Learned estimates of DFT results

BeZnSe$_{2}$ (I$\bar{4}$2d, no. 122) / ML-r2SCAN shifted to the HSE06 gap / birefringence Δn at 589 nm 0.026
Sc$_{2}$Pt$_{2}$GeGa$_{3}$ (Cm, no. 8) / ML-DFT-r2SCAN / lowest unscreened intraband plasma energy over electric-field directions 2.81 eV